crystal, space group, case, theory, remark, result
YCuTe2, P3m1, Mg on Cu's site, ML-r2SCAN+rVV10 with HSE06 band edges, further charges may be stable, transition level above valence band (+1/0) 1.11 eV
K2Pu2O7, "C2/c, monoclinic", -, ML-r²SCAN, -, estimated band gap 0.60 eV
SrC4H4O6·H2O, P21, -, ML-r2SCAN+rVV10, -, bulk modulus 38.5 GPa
Bi2Mo3O10(TeO3)2, "C2/c, monoclinic", -, ML-r²SCAN, -, electron effective mass 3.6 electron masses
niobium carbide(100) slab, "Fm-3m, cubic", -, an ML model of the study of adsorption in HSE06+D4 (starting from r2SCAN's structures), -, adsorption energy of O by HSE06+D4 0.13 eV
"largely disordered Tl3Cr/a-Al2O3, interfacial oxygen 4.5 nm⁻²", -, -, ML-r²SCAN, a learned potential made the glass, unrelaxed work of separation 1.85 J/m²
"interface of ZnSe with In0.375Al0.5Ga0.125P0.9375Sb0.0625, strained to GaAs (001)", -, -, ML-HSE06 with spin–orbit coupling, this method failed a lab check, hole barrier from the first layer into the second -0.44 eV
"SiO2/HfO2 (amorphous, oxide dipole layer with Lu/Mg = 75/25)", -, -, ML-r²SCAN, a learned potential made the glass; this method failed a lab check; the HfO2 is largely crystalline, threshold shift -0.264 V
ScZn/InAlP2 (001) interface, -, -, ML-r2SCAN with HSE06 band edges, this method failed a lab check, electron barrier 0.84 eV
ZrIr2/AlGaN2 (0001) interface, -, -, ML-r²SCAN, -, interface energy 1.19 J/m²
SrMg3Zn2Ag, "I4/mmm, tetragonal", -, ML-r²SCAN, -, formation energy -0.16 eV per atom
Ti3Pd5/ZnO (0001) interface, -, -, ML-r2SCAN with HSE06 band edges, this method failed a lab check, electron barrier -0.73 eV
amorphous Hf56B44 oxide, -, -, ML-r²SCAN, a learned potential made the glass, static dielectric constant 12.0
MnSn7PO8F9(10-10) slab, "P31m, trigonal", -, ML-r²SCAN, -, surface energy 0.40 J/m²
film of hexagonal YGa2 (0001) on tetragonal BaTiO3 (110), -, -, ML-r2SCAN+rVV10 with HSE06 band edges, this method failed a lab check, electron barrier 0.00 eV
Ba2BiAl2, C2/m, -, ML-r²SCAN, -, shear modulus 16.8 GPa
Ba9Pa10O30, P-1, (1-20) surface, ML-r²SCAN, -, surface energy 0.88 J/m²
Hf3TiZn8, P3m1, -, ML-r²SCAN, -, shear modulus 76 GPa
Ba2Pt(100) slab, "Pnma, orthorhombic", -, ML-RPBE, -, adsorption energy of C by RPBE 3.43 eV
Tb/6H-SiC (0001) interface, -, -, ML-r²SCAN, -, interface energy 0.73 J/m²
Ca5Ir3C4, P4/mbm, "Ir migration by the interstitial mechanism, path: the easiest", ML-r2SCAN on a learned potential's paths, -, migration barrier 0.75 eV
HgIn4P4S, "R3m, rhombohedral", oxygen substitutional on phosphorus (O_P), ML-HSE06, further charges may be stable, transition level above valence band (+1/0) 1.12 eV
amorphous Ge0.5Sb0.32Si0.14Se0.04, -, -, an ML model of a learned potential, -, density 5.05 g/cm³
amorphous Si0.73Zr0.22B0.05Ox, -, -, ML-r2SCAN+rVV10, a learned potential made the glass, Young's modulus 65 GPa
Na3PaGe2Te6, "C2/m, monoclinic", -, ML-r2SCAN+rVV10, -, electron effective mass 19.9 electron masses
Fe2Co4ZnV, "P4/mmm, tetragonal", -, ML-r²SCAN, -, formation energy -0.13 eV per atom
Ir2CuV2O4F6·2H2O, P21/c, (100) surface, ML-r²SCAN, -, surface energy 0.47 J/m²
C12H10O2S6, "P-1, triclinic", -, ML-r2SCAN+rVV10, -, electron effective mass 3.4 electron masses
Sr2InAlO5, Ima2, -, ML-r²SCAN, -, shear modulus 59 GPa
Ta3Ni5AsIr4, "P-3m1, trigonal", -, ML-r²SCAN, -, plasma frequency 2.18 eV
amorphous Zn0.5Sn0.26Hf0.15In0.09Ox, -, -, ML-r2SCAN+rVV10, a learned potential made the glass, density 6.79 g/cm³
amorphous silicon zirconium boron oxynitride (Si0.72Zr0.23B0.05O0.79N0.79), -, -, ML-r2SCAN with HSE06's shift, a learned potential made the glass; this method failed a lab check, estimated Tauc gap 3.74 eV